Formula; Symmetry; Case; Theory; Remark; Result
BaCaTi2O6; No. 225; -; ML-HSE06; -; estimated band gap 3.26 eV
amorphous MgO-TiO2-La2O3-SiO2 (25.3 mol% TiO2, 15.4 mol% SiO2 and 9.9 mol% La2O3, balance MgO); -; -; ML-r²SCAN; a learned potential made the glass; estimated gap with tail states 3.50 eV
amorphous Al2O3-SiO2-La2O3-TiO2 (31.1 mol% Al2O3, 17 mol% La2O3 and 10.4 mol% TiO2, balance SiO2); -; -; ML-r²SCAN; a learned potential made the glass; formation energy -3.24 eV/atom
AgGeF3; No. 156; at 300 K; ML-r²SCAN; -; isotopically pure lattice thermal conductivity 0.77 W/(m K)